Surrogate-model predictions

Compound; Functional; Remark; W_sep [J/m²]
Fm-3m rhodium (100) grown on P4/mmm NbIr (110); ML-predicted r2SCAN+rVV10; -; 5.66
Pm-3m NdCd(110) on P-43m Cu3NbS4(110); ML-predicted r2SCAN+rVV10; this method failed a lab check: work of separation; 1.75